ML estimates for real and hypothetical materials (not simulated directly)

ML-r2SCAN+U run on Y3AlTi2O10 (yttrium aluminum titanium oxide) (P2_1, No. 4) finished: estimated minimum direct energy gap = 3.66 eV
ML-r²SCAN run on Zn5CdS6 (zinc cadmium sulfide) (C2/m, No. 12) finished: estimated minimum direct energy gap = 1.68 eV
ML-HSE run on Ag8H28Sc4Zn3Zr (P1, No. 1) finished: estimated minimum direct energy gap = 1.77 eV
ML-HSE run on Na3Nd4YAg2O10 (P21) (remark: 4f levels left out) finished: estimated minimum direct energy gap = 3.91 eV
ML-r2SCAN+rVV10 run on CsDySb2Se5 (P321, No. 150) (remark: 4f levels left out) finished: estimated minimum direct energy gap = 1.48 eV
ML-r2SCAN+rVV10 run on LiScTc2Cl10 (lithium scandium technetium chloride) (Ama2, No. 40) finished: estimated minimum direct energy gap = 1.03 eV
ML-r²SCAN run on CsIn3(H2PO3)6(HPO3)2 (P-1) finished: estimated minimum direct energy gap = 5.69 eV
ML-r²SCAN run on InGe3RhSe3 (I-4m2) finished: estimated minimum direct energy gap = 0.56 eV
ML-r2SCAN+U run on Ni2CoMoO6 (P2/c) finished: estimated minimum direct energy gap = 1.77 eV
ML-r²SCAN run on BaCaOTe (C2/c, No. 15) finished: estimated minimum direct energy gap = 2.62 eV
ML-r2SCAN+rVV10 run on Na4AlFeO5 (P-1) finished: estimated minimum direct energy gap = 2.68 eV
ML-HSE run on Tm2Au5F21 (thulium gold fluoride) (P-1, No. 2) (remark: 4f levels left out) finished: estimated minimum direct energy gap = 4.09 eV